# A fitted model's guesses for possibly hypothetical materials (not first-principles results)

With ML-r²SCAN+rVV10, we obtain for Cs8Pa2Tl2GeSe12 in Pmm2 a predicted energy band gap of 1.28 eV.

Calculations on Pd3PtTe8 in C2/m with ML-DFT (r2SCAN) yield a bulk resistivity at room temperature of 28.9 μΩ·cm.